Surrogate-model predictions for real and hypothetical materials (not calculations)

| Compound | Case | Method | E_surf [J/m^2] |
|---|---|---|---|
| pyrite-type GeO2 | (210) facet | ML-r²SCAN | 1.06 |